Surrogate-model predictions

BaAg5(11-21) (P6/mmm) on Ta5Ge3(101) (I4/mcm)
functional: ML-r²SCAN+rVV10
interfacial work of separation: 2.62 J m-2

AlTi4N3(0001) (P63/mmc) on ScNi2(111) (Fd-3m)
functional: ML-r²SCAN+rVV10
interfacial work of separation: 4.99 J m-2

P-3m1 Co2AlSi2(11-20) on Cmce KO(110)
functional: ML-r²SCAN+rVV10
remark: this method failed a lab check: work of separation
interfacial work of separation: 1.17 J m-2

LaTe(100) (Fm-3m) on HoHg(111) (Pm-3m)
functional: ML-r²SCAN+rVV10
interfacial work of separation: 1.38 J m-2

ZrTe(10-11) (P-6m2) on NiSi3P4(101) (I-42m)
functional: ML-r²SCAN+rVV10
remark: this method failed a lab check: work of separation
interfacial work of separation: 2.31 J m-2

Ag(110) (Fm-3m) on Ag3PO4(100) (P-43n)
functional: ML-r²SCAN+rVV10
remark: this method failed a lab check: work of separation
interfacial work of separation: 1.5 J m-2

ZnAl2S4(110) (Fd-3m) on Cs2PtCl6(110) (Fm-3m)
functional: ML-r²SCAN+rVV10
interfacial work of separation: 0.29 J m-2

RbTbSe2(10-14) (R-3m) on InGaSb2(100) (P-4m2) [zincblende (110)]
functional: ML-r²SCAN+rVV10
interfacial work of separation: 0.39 J m-2

P4/mmm PdHg(111) on I-42d CuGaS2(101)
functional: ML-r²SCAN+rVV10
remark: this method failed a lab check: work of separation
interfacial work of separation: 1.16 J m-2

Al(001) coating on Sr-ended SrVO3(001)
functional: ML-r²SCAN+rVV10
remark: this method has passed no lab check, and failed one on pairs that react
interfacial work of separation: 0.77 J m-2

Cu3Ge(001) (Pmmn) on Ge2As2Te5(0001) (P-3m1)
functional: ML-r²SCAN+rVV10
remark: this method failed a lab check: work of separation
interfacial work of separation: 0.92 J m-2

NbB2(11-20) (P6/mmm) on ScPt3(111) (Pm-3m)
functional: ML-r²SCAN+rVV10
interfacial work of separation: 4.19 J m-2

P63/mmc Ti3AlC2(0001) on Fm-3m TiN(100)
functional: ML-r²SCAN+rVV10
interfacial work of separation: 2.97 J m-2

Fd-3m Bi2Ru2O7(100) on Pnna GeAsSe(001)
functional: ML-r²SCAN+rVV10
remark: this method failed a lab check: work of separation
interfacial work of separation: 0.62 J m-2

Pm-3m PrHg(100) on I-43d Bi4Ge3O12(100)
functional: ML-r²SCAN+rVV10
remark: this method failed a lab check: work of separation
interfacial work of separation: 3.1 J m-2

Pbam Ru5Si3(010) on P63/mmc Ta2AlC(0001)
functional: ML-r²SCAN+rVV10
interfacial work of separation: 5.41 J m-2

Im-3m V(110) on Fdd2 Sr3As4(010)
functional: ML-r²SCAN+rVV10
remark: this method failed a lab check: work of separation
interfacial work of separation: 2.75 J m-2

NiAl(110) coating on Si-ended Mo5Si3(110)
functional: ML-r²SCAN+rVV10
remark: this method has passed no lab check, and failed one on pairs that react
interfacial work of separation: 2.85 J m-2

B13C2(0001) (R-3m) on YB6(111) (Pm-3m)
functional: ML-r²SCAN+rVV10
interfacial work of separation: 3.37 J m-2

LaB6(111) (Pm-3m) on CuS(0001) (P63/mmc)
functional: ML-r²SCAN+rVV10
interfacial work of separation: 1.32 J m-2

Co2MnGa(110) (Fm-3m) on Au(110) (Fm-3m)
functional: ML-r²SCAN+rVV10
interfacial work of separation: 3.12 J m-2

P42/mnm CrO2(100) on I4/mcm Co2B(110)
functional: ML-r²SCAN+rVV10
interfacial work of separation: 2.31 J m-2

LaSe(100) (Fm-3m) on V3B4(110) (Immm)
functional: ML-r²SCAN+rVV10
interfacial work of separation: 2.21 J m-2

PrCd(111) (Pm-3m) on B13C2(0001) (R-3m)
functional: ML-r²SCAN+rVV10
interfacial work of separation: 3.84 J m-2